## amorphous Si0.72La0.28O1.2N0.44
ML-r2SCAN+rVV10 results
remark: a learned potential made the glass
density (d): 3.91 g/cm^3

## dimolybdenum carbide in C2/m, #12, neutral C-site vacancy, C-rich growth conditions
ML-r2SCAN results
defect formation enthalpy ΔHf: 0.78 eV